Surrogate-model predictions

Crystal	Theory	Remark	Work of separation W_sep [J/m²]
monoclinic Cu2GeS3(010)/vacancy-ordered double perovskite Cs2ZrCl6(110) stack	estimated r2SCAN+rVV10	-	0.28
hexagonal AlB2(10-11)/rhombohedral NaInSe2(10-14) stack	estimated r2SCAN+rVV10	this method failed a lab check: work of separation	0.79
bcc W(100)/cubic LaTe(100) stack	estimated r2SCAN+rVV10	-	2.6
hexagonal Nb2GaC(0001)/hexagonal Pd2Si(0001) stack	estimated r2SCAN+rVV10	-	4.32
MoSi2-type TaNi2(001)/hexagonal Nb5N6(0001) stack	estimated r2SCAN+rVV10	-	2.44
hexagonal BN(0001)/rhombohedral MnTiO3(0001) stack	estimated r2SCAN+rVV10	-	0.47
cubic RuAl(110)/hexagonal SrAs(10-10) stack	estimated r2SCAN+rVV10	this method failed a lab check: work of separation	2.29
B2 TiTc(111)/Mn5Si3-type Y5Si3(0001) stack	estimated r2SCAN+rVV10	-	3.62
P4/mmm MnIr(110) on P42/mnm TaO2(110)	estimated r2SCAN+rVV10	-	2.17
β-Mo2N(001)/cubic RuAl(111) stack	estimated r2SCAN+rVV10	-	4.03
orthorhombic Pt3Ge2(001)/Heusler Co2MnSn(111) stack	estimated r2SCAN+rVV10	-	3.28
hexagonal MoN(10-10)/cubic CaS(100) stack	estimated r2SCAN+rVV10	this method failed a lab check: work of separation	0.87